Estimates for ideal, clean interfaces

Formula  Theory  Work of separation [J/m²]
Co2Al9(101)/TiH2(101)  ML-predicted r²SCAN+rVV10  2.35